Machine-learning estimates, not calculations

| Formula | Case | Method | E_bind for (F_{O}–Re_{In})^{2+} formed from F_{O}^{+} + Re_{In}^{+} (> 0 is attractive) [eV] |
|---|---|---|---|
| bixbyite indium sesquioxide | complex formed by a F atom occupying an O lattice site and a Re atom occupying an In lattice site | ML-predicted hybrid DFT (HSE06) | -0.41 |